Estimates from a network trained on simulations.

| formula | symmetry | method | remark | predicted band gap [eV] |
|---|---|---|---|---|
| monoclinic CuIrSO2 | Pm | ML-HSE06 hybrid DFT | - | 0.00 |
| triclinic C9H8Cl3NO2 | P-1 | ML-G0W0 with spin-orbit coupling | - | 5.37 |
| BiScGeO5 | C2/c | ML-HSE06 hybrid DFT | - | 3.93 |
| AlSi6Ir2 | C2/m | ML-HSE06 hybrid DFT | - | 0.00 |
| triclinic C7H12ClNO6 | P-1 | ML-HSE06 hybrid DFT | - | 4.46 |
| orthorhombic AuSiS | Pca21 | ML-HSE06 hybrid DFT | - | 0.00 |
| monoclinic gallium lutetium oxide Ga2Lu4O9 | C2/m | ML-DD-r2SCANH with spin-orbit coupling | - | 6.17 |
| C17H14Cu2Cl2NP | P-1 | ML-HSE06 hybrid DFT | - | 3.20 |
| Cs2TeSe2 | Cmc21 | ML-GW (G0W0@r2SCAN) | - | 2.01 |
| cubic potassium plutonium oxide KPuO3 | Pm-3m | ML-HSE06 hybrid DFT | - | 2.45 |
| HgHF3 | Pnma | ML-HSE06 hybrid DFT | - | 3.61 |
| tetragonal U2O2Te | I4/mmm | ML-HSE06 hybrid DFT | - | 0.77 |
| monoclinic sodium nickel oxide Na4NiO3 | C2/m | ML-HSE06 hybrid DFT | - | 3.36 |
| La3Sc3Si4S17 | Pm | ML-HSE06 hybrid DFT | - | 3.03 |
| orthorhombic potassium cesium lithium arsenide KCsLiAs | Pmn21 | ML-HSE06 hybrid DFT | - | 1.14 |
| triclinic Ag2CdSiTeS3 | P-1 | ML-HSE06 hybrid DFT | - | 1.79 |
| monoclinic francium lead cobalt oxide FrPb5CoO12 | C2/m | ML-HSE06 hybrid DFT | - | 1.59 |
| Ra2HoGaSe5 | P-1 | ML-HSE06 hybrid DFT | 4f levels left out | 2.47 |
| Ce2H2TeSe | P1 | ML-GW (G0W0@HSE06) | - | 1.97 |
| rhombohedral ordered BaSe0.75S0.25 | R-3m | ML-HSE06 hybrid DFT | - | 2.83 |
| monoclinic NaCrAs2Se6 | C2 | ML-HSE06 hybrid DFT | - | 1.76 |
| rhombohedral CdZr(BO3)2 | R-3 | ML-DD-r2SCANH with spin-orbit coupling | - | 7.23 |
| trigonal CoBi5(YO3)6 | P-3 | ML-HSE06 hybrid DFT | - | 3.03 |
| rhombohedral chromium tin sulfide Cr15SnS24 | R-3 | ML-HSE06 hybrid DFT | - | 0.48 |
| orthorhombic rubidium tantalum niobium oxide RbTaNb2O8 | Cmc21 | ML-HSE06 hybrid DFT | - | 4.21 |
| orthorhombic lanthanum aluminum platinum sulfide La14Al2Pt5S9 | Cmmm | ML-HSE06 hybrid DFT | - | 0.00 |
| orthorhombic thallium uranium oxide Tl2UO6 | P212121 | ML-HSE06 hybrid DFT | - | 2.51 |
| monoclinic Al31TlSb16P16 | C2 | ML-HSEsol | - | 1.39 |
| orthorhombic calcium niobium oxide CaNb6O16 | Amm2 | ML-DD-r2SCANH with spin-orbit coupling | - | 3.51 |
| Mn4AlGa3Ge4O20 | Pnnm | ML-G0W0 with spin-orbit coupling | - | 3.84 |
| LaNiH9C6O13F8 | C2 | ML-HSE06 hybrid DFT | - | 5.74 |
| Ga3AsS3 | Amm2 | ML-HSE06 hybrid DFT | - | 1.84 |